{"formula": "GaN/a-Al0.5B0.5O0.91N0.39 interface", "xc": "ML-r2SCAN with hybrid band edges", "remark": "a learned potential made the glass; this method failed a lab check", "conduction band offset (CBO, Al0.5B0.5O0.91N0.39 relative to GaN) [eV]": 3.27}